# Output of a DFT surrogate for materials that may not exist (not first-principles results)

| formula | symmetry | system | functional | remark | result |
|---|---|---|---|---|---|
| AgScCl₄ (silver scandium chloride) | No. 10 | - | ML-r²SCAN+rVV10 shifted to the HSE06 gap | - | birefringence at 589 nm 0.144 |
| Y3Mg2Cu6Ag18N15 | P-1 | - | ML-r²SCAN | - | mean interband ε2 from 800 to 2500 nm 10.0 |
| Mg6Al | I4/mmm | - | ML-r²SCAN | - | colour CIELAB (L*) 95.9 |
| Ag₄P₂S₇ | No. 15 | F-for-S substitution (F_S), Δμ at the growth limit of lowest defect ΔHf | ML-r²SCAN with HSE06 band edges | further charges may be stable | formation energy with Fermi level at valence band top (charge 0) 1.55 eV |
| Li₅Mg₂BiAs₄ (lithium magnesium bismuth arsenide) | No. 2 | - | ML-r²SCAN shifted to the HSE06 gap | - | refractive index at 589 nm (along c) 3.77 |
| Hg₃(SO₄)F | No. 215 | - | ML-r²SCAN | - | electron polaron mass 0.83 m_e |
| La₂AuGa intermetallic | No. 123 | - | ML-r²SCAN | - | colour CIELAB (L*) 83.1 |
| ScPt₅Si (scandium platinum silicide) | No. 123 | - | ML-r²SCAN | - | universal anisotropy index 0.38 |
| C₁₁H₁₂O₂S₂ | No. 4 | - | ML-r²SCAN+rVV10 shifted to the HSE06 gap | - | refractive index at long wavelengths 1.79 |
| Ti₄Zr₂Pd₃ intermetallic | No. 12 | - | ML-r²SCAN | - | net moment 0.001 μB/atom |
| Rb₂ZnAs₄N₈ | No. 29 | - | ML-HSE06 | - | estimated least direct gap 3.61 eV |
| Rb2CeBr2Cl4 | C2/m | - | ML-r²SCAN+rVV10 | - | estimated least direct gap with spin-orbit coupling 1.51 eV |